All results below come from a machine-learned surrogate that estimates what the named method would give; none is a calculation or measurement. Some random noise has been added.

Question: For one Cr atom in place of a host La atom next to an interstitial N atom in La2O3 (P-3m1), what is the neutral binding energy (referenced to the two isolated neutral defects, positive if pairing is favoured) in ML-HSE06? Answer: 2.68 eV.
Question: For an interstitial Cr atom as a nearest neighbour of the F-on-O substitution in monoclinic ZrO2, what is the pair binding energy (energy of the isolated neutral defects minus that of the neutral pair) in ML-HSE06? Answer: about 0.0 eV.
With exchange and correlation described by ML-HSE06, the neutral complex binding energy for a defect pair in bulk 2H-MoS2 with substitutional Zr on the Mo site next to the Fe interstitial is 1.3 eV.
Turning to the H-on-S substitution with the Cu_i defect as its nearest neighbour in bulk 2H-MoS2, the ML-HSE06 association energy (energy released on pairing, with all species neutral) amounts to about 1.1 eV.
When the Mn interstitial with Hf substituting for Ti as its nearest neighbour in anatase TiO2 is treated with ML-HSE06, the neutral-state binding energy is 0.6 eV.
For the nearest-neighbour pair of a single Ti interstitial and interstitial Mn in Si2N2O, we find the ML-HSE06 defect-pair binding energy (all species neutral, positive for attraction) to be 3.0 eV.
